Surrogate-model predictions for materials that may not exist

Within an ML model of the study of a defect (r2SCAN, against HSE06's band edges), interstitial Zn in Hf3GeO8 in I-42m (remark: further charges may be stable) is found to have a formation energy of the defect with the Fermi level at mid-gap, under growth conditions that favour it of 4.0 eV.
Within an ML model of the study of a defect (r2SCAN, against HSE06's band edges, with one trapped carrier's self-interaction removed), substitutional Cu on the In site in indium(III) selenide in Cc, no. 9 (remark: further charges may be stable) is found to have a formation energy of the defect with the Fermi level at mid-gap, under growth conditions that favour it of 0.7 eV.
Within an ML model of the study of a defect (r2SCAN+rVV10, against HSE06's band edges), interstitial H in InP in P63mc (remark: further charges may be stable) is found to have a formation energy of the defect with the Fermi level at mid-gap, under growth conditions that favour it of 1.7 eV.
An O vacancy in SrCaMg₂C₄O₁₂ in P2₁, no. 4 (in the growth that favours it most) was studied in ML-r2SCAN with HSE06 band edges (remark: further charges may be stable), where its defect formation energy at mid-gap equals 2.3 eV.